Estimates, from a fitted model

ML-estimated lattice constant a [nm]
AgSn0.1Sb0.9Se2 [Fm-3m]: 0.5881
Al8Au [I4/mmm]: 0.803
Nb0.9108Yb0.0092C [P-6m2]: 0.4265
Ti3Al0.15Ga0.85 [P6_3/mmc]: 0.6005
LaGaSn2 [I4_1/amd]: 0.4653
Hf6Mn [I4/mcm]: 0.754
Nd2Mg1.31Pd1.69 [P4/mbm]: 0.799
La2I2O [R-3m]: 0.4160
Cu3Fe [Pm-3n]: 0.4023
Na4AlNi3O8 [R-3m]: 0.3486
LaAl3Au0.97Pd0.03 [I4mm]: 0.4393
Y3Ge2IrO3 [P-62m]: 0.696
CoTaCuGa [F-43m]: 0.5953
Sc0.99Yb0.01Si2 [P6/mmm]: 0.3836
Rb3BiH6 [I4/mmm]: 0.766
BaMg0.05Mn1.95P2 [I4/mmm]: 0.4006
OIr2 [Pa-3]: 0.4002
Nd2Si3O3N4 [P-42_1m]: 0.787
SrZnBi2 [I4/mmm]: 0.4482
YSn [Pm-3m]: 0.4185
LaAsPd [P63/mmc]: 0.4332
Rb2HgI4 [P31c]: 0.845
Sr2Mg0.7Zn0.3Ge2S6O [P-421m]: 0.965
Ca2SbI [R-3m]: 0.4676